Estimates, from a fitted model

Columns: ML-estimated c-axis lattice constant [Å]; ML-estimated Debye temperature θ_D [K]; ML-estimated thermal conductivity [W/(cm K)]
ErGe2Rh2 [I4/mmm] = 10.35 311 0.187
Ca3Mg2P13 [R-3m] = 12.20 386 0.0294
Rb4GeS4 [P-421c] = 8.39 171 0.0072
Sr3Ge3Cr2O12 [P-62m] = 8.10 499 0.0308
Gd3Ni2B2N3 [I4/mmm] = 12.34 390 0.155
La0.3Er0.7 [P63/mmc] = 13.64 170 0.081
HoZn3P3 [P63/mmc] = 17.60 360 0.0371
Tm1.39Mn0.61O3 [P63cm] = 10.11 418 0.0345